Properties predicted by machine learning for real and hypothetical materials (not calculations)

| Formula | Space group | Functional | Debye characteristic temperature [K] |
|---|---|---|---|
| Y6Cu2GePd6 | P2/m | ML-r2SCAN meta-GGA | 240 |